- La₂SiO₄Te [Pbcm, No. 57]: ML-HSE predicted E_gap 3.1 eV
- Ba₂Li₆BeS₄O₂ [P1̄, No. 2]: ML-HSE predicted E_gap 4.1 eV
- Sc₄Al₂O [I4/mmm, No. 139]: ML-HSE predicted E_gap 0.0 eV
- Cs₃SmSb₂ [Ibam, No. 72]: ML-HSE (remark: 4f levels left out) predicted E_gap 1.4 eV